# Learned estimates of DFT results for known or invented materials (not calculations)

We ran ML-r²SCAN+rVV10 on Rh(111) on Ta2C(01−11) (anti-CdI2 structure) (remark: this method failed a lab check) and found that its W_sep is 4.93 J m-2. When Re(0001) on O-ended PdCoO2(0001) (delafossite structure) is calculated with ML-r²SCAN+rVV10 (remark: this method failed a lab check), the W_sep is 3.85 J m-2. We ran ML-r²SCAN+rVV10 on V(110) on C(110) (diamond structure) (remark: this method failed a lab check) and found that its W_sep is 6.10 J m-2. We ran ML-r²SCAN+rVV10 on Pd(111) on Sr-ended SrHfO3(101) (orthorhombic perovskite structure) (remark: this method failed a lab check) and found that its W_sep is 1.17 J m-2. We ran ML-r²SCAN+rVV10 on V(110) deposited on rock salt-structured ZrC(110) (remark: this method failed a lab check) and found that its W_sep is 5.18 J m-2. We ran ML-r²SCAN+rVV10 on Co(0001) on HfSi2(101) (C49 structure) (remark: this method failed a lab check) and found that its W_sep is 3.70 J m-2. When Sr(001) on MoO3(100) (molybdite structure) is calculated with ML-r²SCAN+rVV10 (remark: this method failed a lab check), the W_sep is 3.19 J m-2. We ran ML-r²SCAN+rVV10 on TiN(001) deposited on MoSi-ended A15-structured Mo3Si(001) (remark: this method failed a lab check) and found that its W_sep is 2.28 J m-2. We ran ML-r²SCAN+rVV10 on V(110) deposited on B-ended rhombohedral MoB2-structured MoB2(0001) (remark: this method failed a lab check) and found that its W_sep is 6.01 J m-2. When Pt(111) deposited on B-ended aluminium diboride-structured ZrB2(0001) is calculated with ML-r²SCAN+rVV10 (remark: this method failed a lab check), the W_sep is 4.68 J m-2. When Zr(0001) deposited on fluorite-structured PbF2(111) is calculated with ML-r²SCAN+rVV10 (remark: this method failed a lab check), the W_sep is 2.39 J m-2. When Zn(0001) deposited on HfO2(001) (tetragonal zirconia type) is calculated with ML-r²SCAN+rVV10 (remark: this method failed a lab check), the W_sep is 0.48 J m-2.